SrBi₂Y₂O₇ [Cmc2₁, #36] by ML-DFT-HSE06 -> cell volume per atom 16.2 Å^3/atom
Pd₈InZn₂ [C2/m, #12] by ML-DFT-r2SCAN -> cell volume per atom 15.0 Å^3/atom
SrMgAlSnBi₄ [P6₃/mmc, #194] by ML-r2SCAN+rVV10 -> cell volume per atom 31.5 Å^3/atom
Ga₃₂Te₃₁SeS₁₆ [Cm, #8] by ML-HSEsol -> cell volume per atom 28.4 Å^3/atom